Values estimated by a neural network for real and hypothetical materials (not first-principles results)

With ML-r²SCAN, we obtain for HoCr6Ge6 (space group Amm2) a stiffness matrix element C44 of 81 GPa. With ML-r²SCAN+rVV10, we obtain for Pd8 S16 Sn1 Te8 Ti7 (space group Pm, #6) a crystal binding energy relative to isolated atoms of 4.5 eV per atom. With ML-r²SCAN+rVV10 and r²SCAN, we obtain for As3 Mg2 N1 Sn2 (space group C2, #5) an absolute value of the hydrostatic piezoelectric charge coefficient of 0.8 pC/N. Calculations on Sb2 Ti1 Y1 (space group R-3m, #166) with ML-r²SCAN+rVV10 yield a minimum plasma energy ħω_p of 2.2 eV. With ML-r²SCAN+U shifted to the HSE06 gap, we obtain for IrGeSbO6 (space group Cm) an ideal solar cell efficiency for a 0.5 μm thick absorber with direct absorption only of 17 %. Calculations on Mo1 Rh3 Zn2 (space group P4/mmm, #123) with ML-r²SCAN yield an Im ε_inter at ħω = 2 eV of 27. Calculations on Ir2 La2 Sn1 (space group P4/mbm, #127) with ML-r²SCAN yield a binding energy per atom relative to free atoms (SOC included) of 5.4 eV per atom. With ML-r²SCAN, we obtain for Cr3 Pt3 V15 Yb1 (space group P2_12_12_1, #19) a 700–1350 nm absorption cross section per volume of a sphere in water in the small-particle limit of 3.1 μm²/μm³. With ML-r²SCAN, we obtain for Mn4IrO6 (space group R-3c) a bandwidth of the spin-wave dispersion of 58 meV. Calculations on B12 Ga3 I1 K3 Sm1 Te12 (space group P6_322, #182) with ML-HSE06 (remark: 4f levels left out) yield an estimated minimum vertical band gap in the presence of SOC of 1.8 eV. With ML-r²SCAN+U, we obtain for Au1 Ce3 O8 Rb4 (space group R-3m, #166) a spontaneous magnetization of 0.05 T. With ML-r²SCAN, we obtain for Au4 Y1 Zn2 (space group I4/mmm, #139) an Im ε_inter at ħω = 0.5 eV of 57. Calculations on C10H14FNO3 (space group P2_1, #4) with ML-r²SCAN + SOC yield a spin splitting ΔCB of 0 meV. Calculations on Ag2 F6 Th1 (space group P321, #150) with ML-r²SCAN yield an absolute value of the hydrostatic piezoelectric charge coefficient of 0.0 pC/N. Calculations on Co4Cu3AgS8 (space group P-3m1) with ML-r²SCAN yield a largest atomic magnetic moment of 0.7 μB. With ML-r²SCAN, we obtain for As4 Rh4 Ti2 Zr1 (space group Pm, #6) an optical reflectivity R at 450 nm of 50 %.